Surrogate-model predictions

surrogate r²SCAN+rVV10 predicts that a film of YMg(110) [Pm3̄m] on Y₆WO₁₂(011̄2) [R3̄] (remark: this method failed a lab check: work of separation) has a work of separation of 1.88 J m⁻².
surrogate r²SCAN+rVV10 predicts that Zr(0001) on VB(101) (CrB structure) (remark: this method has passed no lab check, and failed one on pairs that react) has a work of separation of 4.25 J m⁻².
surrogate r²SCAN+rVV10 predicts that Cr(110) on Ti-terminated Ti₃SiC₂(0001) (remark: this method has passed no lab check, and failed one on pairs that react) has a work of separation of 4.24 J m⁻².
surrogate r²SCAN+rVV10 predicts that a film of Na(111) [Im3̄m] on Cr(100) [Im3̄m] has a work of separation of 1 J m⁻².
surrogate r²SCAN+rVV10 gives Pm-3m Cu3Au(100) on Fd-3m Fe3O4(100) a work of separation of 1.72 J m⁻².
surrogate r²SCAN+rVV10 predicts that F-43m BeTe(110) on P63/mmc CuScO2(11-20) has a work of separation of 0.88 J m⁻².
surrogate r²SCAN+rVV10 predicts that a film of TaAs₂(101̄) [C2/m] on Ta₃B₂(110) [P4/mbm] has a work of separation of 3.92 J m⁻².
surrogate r²SCAN+rVV10 predicts that a film of Si(110) [Fd3̄m] on Ca₃WO₆(010) [P2₁/c] has a work of separation of 2.01 J m⁻².
surrogate r²SCAN+rVV10 predicts that a film of Rh₂P(111) [Fm3̄m] on V₃Ge(111) [Pm3̄n] has a work of separation of 4.19 J m⁻².
surrogate r²SCAN+rVV10 gives P21/c BaO2H2(001) on Pmn21 Cu2HgSiSe4(010) a work of separation of 0.59 J m⁻².
surrogate r²SCAN+rVV10 predicts that a film of CsAu(110) [Pm3̄m] on MgB₄(101) [Pnma] has a work of separation of 1.03 J m⁻².
surrogate r²SCAN+rVV10 predicts that Pm-3n V3Sn(100) on Pm-3m MgAu(100) has a work of separation of 2.54 J m⁻².
surrogate r²SCAN+rVV10 predicts that Pnma FeB(001) on P21/c Ba2TiO4(010) (remark: this method failed a lab check: work of separation) has a work of separation of 0.73 J m⁻².
surrogate r²SCAN+rVV10 predicts that a film of AlB₂(101̄2) [P6/mmm] on Pd₄S(100) [P4̄2₁c] has a work of separation of 4.14 J m⁻².
surrogate r²SCAN+rVV10 gives a film of Pt₃Si(111̄) [C2/m] on AcH₂(111) [Fm3̄m] a work of separation of 2.84 J m⁻².
surrogate r²SCAN+rVV10 predicts that a film of Si₃Ge(210) [P4̄m2] [diamond structure (310)] on AgGaSe₂(110) [I4̄2d] has a work of separation of 1.52 J m⁻².
surrogate r²SCAN+rVV10 predicts that Cd(0001) on Ta₃N₅(110) (remark: this method failed its lab check) has a work of separation of 0.79 J m⁻².
surrogate r²SCAN+rVV10 gives a film of Na(110) [Im3̄m] on CuAu(110) [P4/mmm] a work of separation of 1.57 J m⁻².
surrogate r²SCAN+rVV10 predicts that a film of ZrOS(110) [P2₁3] on LiF(100) [Fm3̄m] has a work of separation of 0.59 J m⁻².
surrogate r²SCAN+rVV10 predicts that a film of Cu₃Al(100) [Pmmn] on Li(100) [Im3̄m] has a work of separation of 1.76 J m⁻².
surrogate r²SCAN+rVV10 predicts that a film of Co(111) [Fm3̄m] on Ni₃Sn₄(001) [C2/m] has a work of separation of 2.9 J m⁻².
surrogate r²SCAN+rVV10 gives a film of Nb₂Se(100) [C2/m] on Nb₂O₅(001) [C2/c] (remark: this method failed a lab check: work of separation) a work of separation of 1.32 J m⁻².
surrogate r²SCAN+rVV10 gives a film of MnSb(101̄0) [P6₃/mmc] on NbSe₂(0001) [P6₃/mmc] a work of separation of 0.57 J m⁻².
surrogate r²SCAN+rVV10 gives a film of Gd₂BiO₂(101) [I4/mmm] on Sr₃GeO(100) [Pnma] (remark: this method failed a lab check: work of separation) a work of separation of 1.35 J m⁻².
surrogate r²SCAN+rVV10 predicts that a film of LuMg(100) [Pm3̄m] on Er(0001) [P6₃/mmc] has a work of separation of 2.32 J m⁻².
surrogate r²SCAN+rVV10 gives P4132 Ta3Al2C(100) on R-3m LiPb(10-11) a work of separation of 2.13 J m⁻².
surrogate r²SCAN+rVV10 gives a film of PtSn(101̄0) [P6₃/mmc] on Sr₂TiO₄(110) [I4/mmm] (remark: this method failed a lab check: work of separation) a work of separation of 0.73 J m⁻².
surrogate r²SCAN+rVV10 gives a film of YbHg(111) [Pm3̄m] on PrB₆(111) [Pm3̄m] a work of separation of 1.6 J m⁻².
surrogate r²SCAN+rVV10 predicts that a film of Rh(111) [Fm3̄m] on NaH(100) [Fm3̄m] (remark: this method failed a lab check: work of separation) has a work of separation of 1.32 J m⁻².
surrogate r²SCAN+rVV10 gives a film of Nb₂GaC(101̄0) [P6₃/mmc] on CdTe(100) [F4̄3m] (remark: this method failed a lab check: work of separation) a work of separation of 0.92 J m⁻².
surrogate r²SCAN+rVV10 gives Sc(0001) on Zr-terminated CaZrO₃(010) (remark: this method failed a lab check: a work of adhesion's change between two substrates) a work of separation of 2.01 J m⁻².
surrogate r²SCAN+rVV10 predicts that a film of MoGe₂(101) [Pnma] on PbSb₂O₆(101̄2) [P3̄1m] (remark: this method failed a lab check: work of separation) has a work of separation of 1.88 J m⁻².